Values estimated by a neural network:

With ML-r2SCAN+rVV10, we obtain for BaTi2F12 [P-1, triclinic] an elastic stiffness constant C44 of 14.0 GPa.